- Mo(110)/Hf-terminated orthorhombic perovskite-structured SrHfO3(010): ML-r2SCAN+rVV10 (remark: this method failed a lab check) work of separation 1.73 J/m²
- orthorhombic B2 S6 Zn3 (space group Pnnm), S monovacancy (V_S), at the chemical potential limit most favorable to the defect: ML-r2SCAN with HSE06 band edges (remark: further charges may be stable) formation energy with Fermi level in mid gap 2.70 eV
- I41md NbP(001) on C2/c Lu2SiO5(10-1): ML-r2SCAN+rVV10 with HSE06 band edges (remark: this method failed a lab check) electron barrier 1.80 eV
- amorphous Sb0.65S0.22Ga0.08Ge0.05: ML-r2SCAN+rVV10 (remark: a learned potential made the glass) formation energy -0.06 eV/atom
- monoclinic Po1 Sn4 Te3 (space group Cm): ML-DFT (r2SCAN) shear modulus 20.1 GPa
- Fm-3m YSe(100) on I4/mcm Ta2Ni(101): ML-r2SCAN+rVV10 (remark: this method failed a lab check) work of separation 2.33 J/m²
- trigonal Ga2 Rh2 Sc1 Y1 (space group P-3m1), (01-12) slab: ML-DFT (r2SCAN) surface energy 1.39 J/m²
- amorphous Nb0.9Y0.1Ox: ML-r2SCAN+rVV10 (remark: a learned potential made the glass) Young's modulus 69 GPa
- Cu(111)/rhombohedral oxyfluoride-structured YOF(0001): ML-r2SCAN+rVV10 with HSE06 band edges electron barrier 3.34 eV
- tetragonal Cr1 Cu1 In2 Rh4 (space group P4/mmm): ML-DFT (r2SCAN) plasma frequency 2.71 eV
- CdS(0001) contacted by HfAl3: ML-DFT (r2SCAN) interface energy 0.22 J/m²
- monoclinic B4 Cu6 Ge2 Mg1 Mo1 (space group C2/m), (20-1) slab: ML-DFT (PBEsol) work function 4.56 eV
- Al3Sc(111) on Li2O(111) (antifluorite structure): ML-r2SCAN+rVV10 (remark: this method failed a lab check) work of separation 0.51 J/m²
- Cd(0001) on LiYF4(112) (scheelite structure): ML-r2SCAN+rVV10 (remark: this method failed a lab check) work of separation 0.31 J/m²
- Cs2PtC2(10-10) on Ca3WO6(001), fit 4: ML-r2SCAN+rVV10 with HSE06 band edges valence offset (film less substrate) 3.28 eV
- tetragonal Cu3 Ge4 Rh1 Zn2 (space group P-4m2): ML-DFT (r2SCAN) plasma frequency 5.80 eV